Estimated by a model fitted to DFT

compound	functional	remark	work of separation [J/m²]
P63/mcm Ti5Si3(10-10) on Pnma Sr3GeO(100)	ML-r²SCAN+rVV10	this method failed a lab check: work of separation	1.55
Pnma dicobalt silicide (101) grown on P2₁/c Ba₂Bi₂O₅ (101̄)	ML-r²SCAN+rVV10	this method failed a lab check: work of separation	1.42